About these data: all values are estimated by a machine-learned model of the named method and are neither calculated nor measured. Some random noise has been added.

What does ML-HSE give for the binding energy of the complex (neutral pair from neutral constituents, isolated defects minus complex) of the hydrogen-vacancy pair (H_i–V_S) in cubic ZnS? about 3.8 eV.
[ML-r²SCAN] The bulk-to-interface segregation energy for the Au_i defect placed at the a-Ga0.7La0.3O1.5-on-Si (100) interface (remark: an idealized interface; a learned potential made the glass) is -1.4 eV.
Our ML-r2SCAN+rVV10 estimate of the work of separation (relaxed, with the impurity staying on whichever surface gives the lower energy) for an overlayer of Mo (110) on LaOCl (001) (matlockite type) with sulfur impurities at 3.6e14 cm⁻² at the buried interface (remark: this method failed a lab check: a work of adhesion's change between two substrates) is about 0.31 J m⁻².
For the vacancy-dopant cluster binding energy (amount by which the neutral cluster lies below all its isolated neutral parts) for a vacancy whose nearest neighbours include three Be and one Sb in diamond cubic Si (Fd-3m), the ML-HSE value is 6.5 eV.
